Rough figures, taken from calculations and perturbed at random

When a complex of substitutional carbon on the nitrogen site and substitutional lithium on the aluminum site in wurtzite aluminum nitride [P6₃mc, no. 186] is calculated with approximate HSE (remark: C_N–Li_Al(+4) can rearrange into a lower defect; C_N–Li_Al(+4) may not be converged; C_N–Li_Al can rearrange into a lower defect), the E_bind (positive = bound) for C_N••• + Li_Al• → (C_N–Li_Al)•••• is 5.46 eV.
We ran approximate HSE on a complex of substitutional fluorine on the oxygen site and substitutional magnesium on the silicon site in alpha-quartz silica [P3₂21, no. 154] and found that its E_bind (positive = bound) for F_O• + Mg_Si′ → (F_O–Mg_Si)× is 3.09 eV.